About these data: all values are estimated by a machine-learned model of the named method and are neither calculated nor measured. Some random noise has been added.

The short answer is that the ML-HSE06 complex binding energy (sum of the two neutral formation energies minus that of the neutral pair) for interstitial Cr and Sb on the O sublattice in adjacent positions in the litharge-type SnO lattice is 0.3 eV.
Property: neutral-pair binding energy (positive when the pair is more stable than its separate neutral parts); system: one C atom in place of a host P atom immediately neighbouring Nb substituting for Ga in zinc-blende GaP; ML-HSE06 value: about 2.49 eV.
Entry for Mn at an interstitial site at the buried interface of Ti-covered Ge(110) (remark: an idealized interface): ML-r2SCAN interface segregation energy (referenced to the dopant inside the semiconductor, negative if the best interface site attracts it) = -2.5 eV.
We report the ML-HSE06 neutral binding energy (referenced to the two isolated neutral defects, positive if pairing is favoured) for Ag at a site normally held by Ge next to the Ti-on-Ge substitution in germanium as about 0.57 eV.
In the case of Zn substituting for Si located at the SiGe(001)/Hf5Ge3 boundary (remark: an idealized interface), the segregation energy from ML-r2SCAN is about -1.6 eV.
The short answer is that the ML-r2SCAN best-site segregation energy for one Be atom in place of a host Ge atom placed at the VSi2-on-Ge(001) interface (remark: an idealized interface) is -0.3 eV.
With ML-HSE06, the pairing energy (isolated neutral defects minus neutral pair, positive if bound) for Zn occupying one Mg site and a single F atom replacing O in adjacent positions in the MgO lattice is 1.0 eV.
